The ML-estimated Poisson's ratio of V<sub>2</sub>Ge<sub>2</sub>O (room temperature) is 0.24.